Estimated by a model fitted to DFT

{"formula": "α-quartz SiO2", "case": "nearest-neighbor pair of interstitial O and Si substituting for O", "xc": "estimated HSE06", "association energy for Si_O(0) + O_i(-2) → Si_O–O_i(-2) [eV]": 2.48}
{"formula": "hexagonal La2O3", "case": "nearest-neighbour configuration of substitutional P on the La site and the V_O defect", "xc": "ML-HSE06", "association energy for P_La(-3) + v_O(-1) → P_La–v_O(-4) [eV]": 1.17}